Estimated by a model fitted to DFT

Q: What does ML-predicted r2SCAN+rVV10 give for the Na (110)/AcH2 (111) interface?
A: The W_sep is 0.6 J/m^2.

Q: What does ML-predicted r2SCAN+rVV10 give for the hexagonal Co (0001)/CeO2 (111) interface (remark: this method failed a lab check: work of separation)?
A: The W_sep is 1.96 J/m^2.

Q: What does ML-predicted r2SCAN+rVV10 give for TiAl (101) on top of La2SiO5 (100) (X1 oxyorthosilicate structure) (remark: this method failed a lab check: a work of adhesion's change between two substrates)?
A: The W_sep is 1.39 J/m^2.

Q: What does ML-predicted r2SCAN+rVV10 give for the Ti3AlN (110)/PdGe (111) interface?
A: The W_sep is 4.11 J/m^2.

Task: estimate the ML-predicted r2SCAN+rVV10 result for R-3m PtCoO2(11-20) on P-3m1 SrZn2As2(10-11) (remark: this method failed a lab check: work of separation).
Answer: W_sep 1.64 J/m^2

Q: What does ML-predicted r2SCAN+rVV10 give for the FeB (110)/Ta (110) interface?
A: The W_sep is 4.27 J/m^2.

Q: What does ML-predicted r2SCAN+rVV10 give for the Cr (110)/Ag5SbS4 (110) interface (remark: this method failed a lab check: work of separation)?
A: The W_sep is 2.47 J/m^2.

Q: What does ML-predicted r2SCAN+rVV10 give for W(110) on LaGaO3(100) (orthorhombic perovskite structure) (remark: this method failed a lab check: a work of adhesion's change between two substrates)?
A: The W_sep is 2.39 J/m^2.